ML-r2SCAN with spin–orbit coupling predicts that Al2GaTeH7 (C2/c) has a conduction spin splitting coefficient α of 0.0000 eV Å.

ML-r²SCAN gives Y2Mn2Ag19Pt7 (R-3m) a resistivity times mean free path of 18.9 ×10⁻¹⁶ Ω m².

ML-r2SCAN and r2SCAN+rVV10 gives Ge2Te3 (P-1) a highest polar longitudinal frequency of 253 cm-1.

ML-r²SCAN predicts that Y5GaAl4 (P4/mmm) has a Young's modulus of 94 GPa.

ML-r2SCAN+rVV10 with HSE06 band edges gives vanadium substituting for Mg in ordered Mg0.25Cd0.75S (P-43m) (remark: further charges may be stable) a transition level below conduction band (+1/0) of 0.63 eV.

ML-r2SCAN+rVV10 predicts that Sr2InCoAs (P21/m) has a predicted band gap with spin-orbit coupling of 0.00 eV.

ML-r²SCAN gives LaTeF (P63/mmc) (at 300 K) a lattice thermal conductivity (c) of 5.0 W/(m K).

ML-r2SCAN+rVV10 predicts that hexagonal BN (0001)/hexagonal LaSeF (0001) has an interface dipole of -0.66 eV.

ML-r²SCAN gives CaGe2S4 (Pnma) (at 300 K) a median free path (heat carriers) of 22.8 nm.

ML-r²SCAN gives Al3Ti8O16 (P-4m2) a reflectance (550 nm) of 20.7 %.

ML-r²SCAN gives Ba3LaTaGa3Ru3Rh (Cm) a lowest plasmon of 11.1 eV.

ML-r2SCAN+U shifted to the HSE06 gap predicts that Na2FeP2O7 (P2_1) has a refractive index at long wavelengths of 1.581.

ML-r²SCAN predicts that ordered Hf2In2.5Al0.5 (R3m) has an interband ε2 (2 eV) of 22.7.

ML-r²SCAN gives LaIrPtGa2 (P4/nmm) an interband ε2 (2 eV) of 18.1.

ML-r²SCAN predicts that SrZr2N3 (Immm) has an elastic constant (C12) of 98 GPa.

ML-r2SCAN+rVV10 gives Ga5Ru2O12 (Imma) a lead of parallel spins over the best other order of -56 meV per magnetic atom.